Output of a DFT surrogate for known or invented materials (not simulated directly):

| formula | symmetry | functional | min(E$_{non}$-FM) − E$_{FM}$ [meV per magnetic atom] |
|---|---|---|---|
| NbSnCoO$_{6}$ | Pnc2, #30 | ML-r2SCAN+U | -5 |